Rough figures, taken from calculations and perturbed at random

{"compound": "monoclinic HfO2", "space_group": "P21/c", "system": "Lu on Hf's site next to Sn on Hf's site", "method": "approximate HSE", "pairing energy (Lu_{Hf}^- + Sn_{Hf}^2- → (Lu_{Hf}-Sn_{Hf})^3-, energy released on pairing) [eV]": -0.47}